Machine-learning estimates, not calculations

## ZrO2, Ba on the Zr site paired with a Zr vacancy [-6], tetragonal
ML-estimated r2SCAN results
kinetic barrier to long-range diffusion: 3.12 eV

## YF3 in Pnma, S migration by the interstitial mechanism, orthorhombic, charge +2
ML-predicted HSE06 results
migration barrier: 1.3 eV

## HfO2 in P21/c, P migration by the vacancy mechanism, monoclinic, on Hf's site, paired with a vacancy of Hf, charge -3
estimated r2SCAN results
migration barrier: 4.62 eV

## SnO, Fe_int^+2, tetragonal
ML-HSE06 results
migration energy: 0.64 eV

## In0.5Ga0.5As, with In and Ga in alternate (001) planes (the real alloy is mostly random), Hf atom at an interstitial site in charge state 0
ML-r2SCAN results
kinetic barrier to long-range diffusion: 1.08 eV

## TiO2, Fe(Ti) diffusing via V(Ti) carrying total charge -5, anatase
ML-HSE06 results
rate-limiting migration barrier: 2.1 eV

## GaN in P63mc, P interstitial carrying total charge +1, wurtzite
surrogate HSE06 results
migration barrier: 1.37 eV

## silicon, mobile interstitial Ni in charge state +1
ML-estimated r2SCAN results
migration barrier: 0.17 eV

## α-Al2O3, Te interstitial in charge state 0
surrogate r2SCAN results
long-range migration barrier: 1.55 eV

## SiGe, interstitially diffusing S in the +2 charge state, ordered zinc-blende
ML-estimated r2SCAN results
kinetic barrier to long-range diffusion: 1.52 eV

## AlAs in F-43m, cadmium hopping via vacancies, zinc-blende, on Al's site, paired with a vacancy of Al, charge -4
ML-r2SCAN results
activation energy for migration: 1.89 eV

## Ge in Fd-3m, palladium migration by the interstitial mechanism, diamond-cubic, charge +1
estimated r2SCAN results
migration enthalpy: 0.12 eV

## Y3Al5O12 in Ia-3d, Sn interstitial with charge 0, garnet
ML-r2SCAN results
migration energy: 0.71 eV

## BeO in P63mc, Fe on Be moving with a neighbouring V_Be [0], wurtzite
ML-predicted r2SCAN results
migration barrier: 2.57 eV

## ZnSe in F-43m, vacancy-mediated Ge diffusion, zinc-blende, on Zn's site, paired with a vacancy of Zn, charge -2
surrogate r2SCAN results
migration energy: 1.7 eV

## ZnTe in F-43m, B_int with charge +3, zinc-blende
ML-r2SCAN results
long-range migration barrier: 0.95 eV

## rhombohedral YOF, Sr on Y moving with a neighbouring V_Y carrying total charge -4
ML-HSE06 results
kinetic barrier to long-range diffusion: 2.9 eV

## SrTiO3, Ta in interstitial configuration in charge state +3, tetragonal
ML-estimated HSE06 results
migration barrier: 2.28 eV

## SiC, Co_i in charge state 0, 3C
ML-predicted r2SCAN results
activation energy for migration: 1.84 eV

## C in Fd-3m, Hf migration by the interstitial mechanism, diamond-cubic, charge +2
surrogate r2SCAN results
kinetic barrier to long-range diffusion: 2.75 eV

## SiO2, Ag_i carrying total charge +2, α-quartz
surrogate HSE06 results
diffusion barrier: 0.17 eV

## Rh in Fm-3m, substitutional Re on the Rh sublattice diffusing with a Rh vacancy, fcc
estimated r2SCAN results
rate-limiting migration barrier: 1.99 eV

## Sc2O3 in Ia-3, interstitial Nb diffusion, bixbyite, charge +2
estimated r2SCAN results
migration barrier: 2.17 eV

## SnO2 in P42/mnm, Cd(Sn) diffusing via V(Sn) in the -6 charge state, rutile
surrogate r2SCAN results
migration barrier: 2.1 eV